An O vacancy (VO) in rhombohedral molybdenum(VI) oxide (R-3c) was studied in ML-r²SCAN with HSE06 band edges (remark: further charges may be stable), where its (-/0) acceptor level above the valence band equals 1.9 eV.
Within ML-r²SCAN, a film of LuV on Al2O3 (remark: a learned potential made the glass; this method failed a lab check) is found to have an effective work function of 3.3 eV.
The (100) surface of Sr3WN4 (P-421c) was studied in ML-r²SCAN, where its E_vac − E_VBM equals 2.5 eV.
Within ML-r²SCAN, from the Fermi surface, tetragonal Ni3Ti9Ta2Sc4 (P4/mmm) is found to have a mean free-carrier plasma frequency ω_pl of 2.2 eV.
Within ML-r²SCAN+rVV10, amorphous Bi54N22H24 at 2.172 g/cm³ (remark: a learned potential made the glass) is found to have a Young's modulus (Y) of 45 GPa.
ML GaSe supported on NbN(100) was studied in ML-r²SCAN+rVV10 with HSE06 band edges (remark: this method failed a lab check), where its n-type barrier height equals 0.4 eV.
the tetragonal CuAl2(110)/cubic Ra(110) interface was studied in ML-r²SCAN+rVV10 (remark: this method failed a lab check), where its work of separation (WoS) equals 1.4 J m⁻².
Within ML-r²SCAN+rVV10 with HSE06 band edges, an Ag(001)/LiYF4(101) stack is found to have an n-type barrier height of 3.9 eV.
Within an ML model of the study of a defect (r²SCAN, against HSE06's band edges, with one trapped carrier's self-interaction removed), Rh on Hf's site in Hf4ZrSN6 (P3) (remark: further charges may be stable) is found to have a defect formation energy at mid-gap under the most favorable growth conditions of 3.7 eV.
Within ML-r²SCAN+rVV10 with HSE06 band edges, tetragonal ZnSb2O6(100) with a hexagonal PtSn(10-10) overlayer, lattice match 2 (remark: this method failed a lab check) is found to have an n-type barrier height of -0.2 eV.
Within ML-r²SCAN+rVV10 with HSE06 band edges, C2/c Cu6Sn5(001) on P63/mmc Zr2N2S(0001) (remark: this method failed a lab check) is found to have an n-type barrier height of -0.1 eV.
rhombohedral AuRh3Na2 (R-3m) was studied in ML-r²SCAN, where its bulk modulus B equals 114 GPa.
Within ML-r²SCAN+U, Na2MnH2F8 (P213) is found to have a bulk modulus B of 31 GPa.
Within ML-HSE, Na2NiGa11 (P42/mmc) is found to have a ΔE_f of -0.1 eV atom⁻¹.
Within ML-r²SCAN with HSE06 band edges, GaN(0001) contacted by VCo2Ga (remark: this method failed a lab check) is found to have an n-type barrier height of 0.7 eV.
amorphous Tb0.8B0.2O1.5 on monolayer MoS2 was studied in ML-r²SCAN with hybrid band edges (remark: a learned potential made the glass; this method failed a lab check; 4f levels left out), where its conduction-edge offset (Tb0.8B0.2O1.5 relative to MoS2) equals 3.5 eV.
monoclinic SnZnLiNaO4 (P21) was studied in ML-HSE, where its high-frequency dielectric constant equals 3.1.
Within ML-r²SCAN, Ni and Co on each other's sites in Co2Ni13 (P-1) (charge: 0) is found to have a site-exchange energy for two neighboring atoms of 0.0 eV.
Within ML-r²SCAN, a neutral Te vacancy (VTe) in tetragonal Li2CuAsTe2 (I-4m2) (Te-rich limit) is found to have a formation energy of 1.5 eV.
Within ML-HSE, SnGe5Si4 (I-4) is found to have a predicted E_g of 1.1 eV.
triclinic BiInLaK7Te4Se4 (P-1) was studied in ML-r²SCAN, where its hole effective mass m_h* equals 4 m_e.
ZnO(000-1) contacted by ZrRh3 was studied in ML-r²SCAN, where its interfacial energy γ equals -0.8 J m⁻².
A neutral Mn vacancy in Mn2GeTeS2 (Imm2) (Mn-rich) was studied in ML-r²SCAN, where its formation energy equals 2.0 eV.
Zr2TiNb2Cu6SnPt12 (P4mm) was studied in ML-r²SCAN, where its ΔE_f equals -0.6 eV atom⁻¹.
P21/m TiS3(10-1) on Pnma BaCu2Se2(001) was studied in ML-r²SCAN+rVV10 with HSE06 band edges, where its valence band step from BaCu2Se2 to TiS3 equals -0.2 eV.
monoclinic CoBa2F6 (C2/m) was studied in ML-r²SCAN, quasi-harmonic to first order, where its α_V/3 at room temperature (r2SCAN) equals 22 10⁻⁶/K.
diamond(111) contacted by Hf5Sn3 was studied in ML-r²SCAN with HSE06 band edges (remark: this method failed a lab check), where its n-type barrier height equals 4.0 eV.
Within ML-r²SCAN+rVV10, the tetragonal MgF2(110)/monoclinic ZrS3(001) interface (remark: this method failed a lab check) is found to have a work of separation (WoS) of 0.2 J m⁻².
Within ML-r²SCAN+rVV10, non-crystalline Si24.5B6.5Ca5.1O63.9 (remark: a learned potential made the glass) is found to have an energy of formation of -3.0 eV atom⁻¹.
α-Ga2O3(11-20) contacted by ZrSi was studied in ML-r²SCAN, where its interfacial energy γ equals -3.0 J m⁻².
monoclinic Zn3Rh2Sc4 (C2/m) was studied in ML-r²SCAN, where its G equals 37 GPa.
tetragonal RuLaB4 (I4/mmm) was studied in ML-r²SCAN, where its intraband plasma frequency equals 2.7 eV.